## (201)-oriented SrAl2F8 surface (space group #65)
ML-r²SCAN results
surface energy γ: 0.59 J/m2

## YFe2 (space group #227)
ML-r²SCAN results
unscreened plasma frequency: 3.41 eV